Calculated results with some random noise added

Crystal  Case  Functional  Remark  Complex binding energy with E_F at the host's own trapped hole's level [eV]
monoclinic HfO2  1NN complex of the F_i defect with the Sr_Hf substitutional defect  approximate HSE06  Sr_Hf–F_i(0) can rearrange into a lower defect; the host may rearrange around Sr_Hf–F_i(0); Sr_Hf–F_i can rearrange into a lower defect; the host may rearrange around Sr_Hf(+2); F_i(+1) can rearrange into a lower defect; F_i can rearrange into a lower defect  0.2